ML estimates for real and hypothetical materials (not first-principles results).

We ran ML-r²SCAN on In2IrRh2SnY3 (Amm2) and found that its plasma frequency is 3.2 eV.